Surrogate-model predictions

| crystal | functional | remark | work of separation [J m⁻²] |
|---|---|---|---|
| tetragonal YSi2(103)/orthorhombic AuSn4(001) junction | estimated r2SCAN+rVV10 | - | 1.06 |
| I4/m Nb5Se4(110) on P41212 Ti5Si4(001) | estimated r2SCAN+rVV10 | - | 2.5 |
| cubic ScAl3(111)/trigonal Sc2C(0001) junction | estimated r2SCAN+rVV10 | - | 2.66 |
| P4/mbm Nb3B2(110) on I41/a BaAu2O4(112) | estimated r2SCAN+rVV10 | this method failed a lab check: work of separation | 6.26 |
| I4/mcm Fe2B(001) on I4/mmm Li2CN2(100) | estimated r2SCAN+rVV10 | this method failed a lab check: work of separation | 0.81 |
| cubic Ir(100)/cubic ScPd3(100) junction | estimated r2SCAN+rVV10 | - | 5.67 |
| orthorhombic Nb3B4(101)/B2 TmTl(110) junction | estimated r2SCAN+rVV10 | - | 2.97 |
| R-3c AlF3(01-12) on Pnma GeSe(001) | estimated r2SCAN+rVV10 | - | 0.16 |
| tetragonal InGaAs2(100) [zincblende (110)]/orthorhombic Sc2S3(001) junction | estimated r2SCAN+rVV10 | - | 0.52 |
| orthorhombic perovskite BaTiO3(100)/orthorhombic SrSnO3(010) junction | estimated r2SCAN+rVV10 | - | 3.01 |
| B2 ThTe(100)/hexagonal Sr(0001) junction | estimated r2SCAN+rVV10 | - | 1.52 |
| Sr(001) deposited on PdSi(011) | estimated r2SCAN+rVV10 | this method has passed no lab check, and failed one on pairs that react | 2.12 |
| tetragonal CuGaSe2(103)/cubic Ge(110) junction | estimated r2SCAN+rVV10 | - | 1.36 |
| orthorhombic P(010)/tetragonal NiF2(110) junction | estimated r2SCAN+rVV10 | - | 0.32 |
| rutile-type IrO2(110)/tetragonal CuAu(001) junction | estimated r2SCAN+rVV10 | - | 2.78 |
| Fm-3m HfB12(100) on Immm K2PtS2(001) | estimated r2SCAN+rVV10 | this method failed a lab check: work of separation | 0.46 |
| cubic SrSe(100)/cubic SrTiO3(100) junction | estimated r2SCAN+rVV10 | - | 0.69 |
| cubic YZn(110)/cubic TiRu(110) junction | estimated r2SCAN+rVV10 | - | 3.4 |
| trigonal Ti3O(10-10)/orthorhombic Nb2C(100) junction | estimated r2SCAN+rVV10 | - | 4.2 |
| hexagonal Zr5Si3(10-10)/cubic CdF2(110) junction | estimated r2SCAN+rVV10 | this method failed a lab check: work of separation | 3.42 |
| orthorhombic Ag2SiO3(001)/cubic K2PtCl6(100) junction | estimated r2SCAN+rVV10 | - | 0.86 |
| δ-TaNi3(100)/trigonal BaMg2Bi2(10-11) junction | estimated r2SCAN+rVV10 | this method failed a lab check: work of separation | 1.7 |
| delafossite PtCoO2(0001)/monoclinic LaNbO4(010) junction | estimated r2SCAN+rVV10 | this method failed a lab check: work of separation | 2.04 |
| Pnma Sn2S3(101) on R-3m Sr2NBr(10-14) | estimated r2SCAN+rVV10 | - | 0.5 |